Al₀.₅₉Si₀.₄₁O₁.₄₃₈N₀.₁₇₈ glass by ML-r²SCAN+rVV10 (remark: a learned potential made the glass) → formation energy relative to the pure elements -2.85 eV per atom